Does anyone have the ML-estimated room-temperature thermal conductivity of In4Sn3S12 handy?
It's 0.56 W/(m K).